compound; space group; functional; adsorption energy of O by r2SCAN [eV]
Ag1 Cl14 Cu2 Ir1 K4(331) surface; F-43m; ML-DFT-r2SCAN; 2.7